Rough figures, taken from calculations and perturbed at random.

The approximate HSE06 value of the association energy for Fermi level at the host's own trapped hole's level (isolated defects minus complex) for the F(i)-Hf(In) complex in bixbyite In2O3 (remark: Hf_In–F_i can rearrange into a lower defect; F_i(+1) can rearrange into a lower defect; F_i can rearrange into a lower defect) is 0.51 eV.
Within the approximate r2SCAN+rVV10 with HSE06 band edges approximation, the conduction band offset (PtSe2 relative to Bi2Te2Se) for a platinum diselenide/Bi2Te2Se heterobilayer takes the value about 1.4 eV.
In the approximate r²SCAN description of a-SiO2 with a W3Mo metal gate (remark: a learned potential made the glass), the ideal work of separation with unrelaxed surfaces is 1.9 J/m^2.
The association energy for Fermi energy at mid-gap (isolated defects minus complex) obtained with approximate HSE06 for La on Zr's site next to Mg on Hf's site in HfZrO4 (Pc, an ordered alloy) is about 0.1 eV.
In the case of the Y(Al)-Li(Al) complex in AlN (remark: the host may rearrange around Li_Al–Y_Al(+1)), the E(+1/-1) - E_VBM from approximate HSE06 is 1.30 eV.
The table lists the approximate HSE06 three-dimensional migration energy for diffusion of interstitial Ge in CaF2 (Fm-3m, fluorite-type, doubly positive) (remark: r2SCAN's barrier changed by -0.34 eV from the smaller supercell to the larger, so it may not be converged in the cell's size) as 2.00 eV.
For reference, the approximate HSE06 association energy for neutral defects (isolated defects minus complex) for the Al(Zr)-Al(Hf) complex in HfZrO4 (Pc, ordered alloy) (remark: the host may rearrange around Al_Hf–Al_Zr(0)) is about 1.34 eV.
